# Neural-network predictions for known or invented materials

ML-r²SCAN+rVV10 gives Sr (001)/TiSi-terminated Ti5Si3 (0001) (Mn5Si3 type) (remark: this method failed a lab check) an ideal work of separation (W_sep) of 1.6 J m-2.